Estimates, from a fitted model

Columns: ML-estimated highest phonon frequency [cm⁻¹]; ML-estimated formation enthalpy [eV per atom]; ML-estimated shear modulus [gigapascals]
MgPtF6: 630, -2.36, 29.2
KCaAsO4: 870, -2.41, 31.5
Tl3NbTe4: 230, -0.35, 8.0
EuScSn4N7: 720, -0.54, 94
Pr2WO6: 850, -3.19, 56
Ba2CdSi2O7: 970, -3.03, 38.5
Cl0.1F3.9Zr: 650, -3.96, 42.0
CsMnMg2O6: 840, -2.08, 24.5
GaTa4O8 (No. 160): 800, -2.59, 83
Hf2N: 510, -1.39, 106
SrGd2CuO5: 670, -3.01, 64
Br3Sc: 280, -1.99, 10.0
BaBi2(SeO3)4: 830, -1.33, 20.0
Li0.015Na0.015MnO2: 770, -1.83, 80
Mg(KS)2: 330, -1.54, 12.5
VCr4Ag2Te10: 250, -0.33, 16.3
SrP2S6: 600, -0.85, 13.0
CaAl6 (No. 63): 370, -0.16, 32.0
Ni2C: 740, 0.07, 72
Na2EuSnO4: 550, -2.33, 46.1
RbC: 1800, 0.00, 6.9
Rb2PdN2: 1100, -0.19, 14.2
BaCdTe4Cu2: 180, -0.69, 18.6
Fe2SbCl11: 430, -0.94, 6.7